Machine-learning estimates, not calculations

hexagonal Mo2GaC(0001) on cementite-type Cr3C(010) by estimated r2SCAN+rVV10 -> ideal work of separation 6.42 J/m2